Estimates from a network trained on simulations (not calculations).

| Formula | Space group | Functional | Predicted band gap [eV] |
|---|---|---|---|
| Pd2InSn | Imma | ML-DFT-r2SCAN | 0.00 |